Estimated by a model fitted to DFT

tetragonal ZnF2 (100) with a perovskite CaSnO3 (001) overlayer by surrogate r2SCAN+rVV10 → interface separation energy 2 J/m^2
trigonal TiS2 (0001) with a cubic PdCu3 (111) overlayer by surrogate r2SCAN+rVV10 (remark: this method failed a lab check: work of separation) → interface separation energy 1.5 J/m^2
Fm-3m CsF(100) on Pna21 BiInO3(110) by surrogate r2SCAN+rVV10 → interface separation energy 0.5 J/m^2
orthorhombic Ti6Ge5 (010) with an orthorhombic Ru4Si3 (001) overlayer by surrogate r2SCAN+rVV10 → interface separation energy 4.2 J/m^2
orthorhombic PtGe (001) with a cubic ScB12 (100) overlayer by surrogate r2SCAN+rVV10 → interface separation energy 2.4 J/m^2
tetragonal Nb5Te4 (100) with a cubic Ir (100) overlayer by surrogate r2SCAN+rVV10 → interface separation energy 2.1 J/m^2
P63/mmc Zr3Al3C5(0001) on I-42d CdSnAs2(110) by surrogate r2SCAN+rVV10 (remark: this method failed a lab check: work of separation) → interface separation energy 1.7 J/m^2
tetragonal Sr4P2O (001) with a cubic Nb3Al2C (100) overlayer by surrogate r2SCAN+rVV10 (remark: this method failed a lab check: work of separation) → interface separation energy 1.9 J/m^2
D03 LaMg3 (111) with a β′-TaRu (110) overlayer by surrogate r2SCAN+rVV10 → interface separation energy 2.7 J/m^2
orthorhombic YSi (111) with a hexagonal PtSn (10-10) overlayer by surrogate r2SCAN+rVV10 → interface separation energy 1.7 J/m^2
1T-PdTe2 (0001) with a hexagonal Cd (0001) overlayer by surrogate r2SCAN+rVV10 → interface separation energy 0.8 J/m^2
I4/m Ti5Te4(110) on Cmcm ZrSi(001) by surrogate r2SCAN+rVV10 → interface separation energy 1.3 J/m^2
orthorhombic Ca2SnO4 (101) with a cubic ZrC (100) overlayer by surrogate r2SCAN+rVV10 (remark: this method failed a lab check: work of separation) → interface separation energy 1.3 J/m^2
trigonal La2O2Se (0001) with an InSe (0001) (P63/mmc) overlayer by surrogate r2SCAN+rVV10 → interface separation energy 0.4 J/m^2
tetragonal ZrO2 (100) with a B1 NaI (110) overlayer by surrogate r2SCAN+rVV10 → interface separation energy 0.6 J/m^2
rhombohedral LaCuO3 (10-14) with a fcc Au (110) overlayer by surrogate r2SCAN+rVV10 → interface separation energy 1.4 J/m^2
interface between Ti (0001) and Bi2O3 (010) by surrogate r2SCAN+rVV10 (remark: this method failed a lab check: a work of adhesion's change between two substrates) → work of interfacial separation per unit area 3.6 J/m^2
cubic ZrC (100) with an oP10-CrB4 (101) overlayer by surrogate r2SCAN+rVV10 → interface separation energy 3.2 J/m^2
P-31c Ti6O(0001) on Fm-3m Ni(111) by surrogate r2SCAN+rVV10 → interface separation energy 5.5 J/m^2
Fm-3m Pd(110) on Pa-3 CuS2(110) by surrogate r2SCAN+rVV10 → interface separation energy 2.8 J/m^2
hexagonal InN (11-20) with a tetragonal Ba2Nb5O9 (001) overlayer by surrogate r2SCAN+rVV10 (remark: this method failed a lab check: work of separation) → interface separation energy 2 J/m^2
AgMg(110) on LiTaO3(10−10) (lithium niobate structure) by surrogate r2SCAN+rVV10 (remark: this method failed a lab check: a work of adhesion's change between two substrates) → work of interfacial separation per unit area 0.9 J/m^2
cubic Cu3Au (100) with a cubic TiIr3 (110) overlayer by surrogate r2SCAN+rVV10 → interface separation energy 4 J/m^2
tetragonal NaMgAs (001) with an orthorhombic HfSi2 (001) overlayer by surrogate r2SCAN+rVV10 (remark: this method failed a lab check: work of separation) → interface separation energy 0.5 J/m^2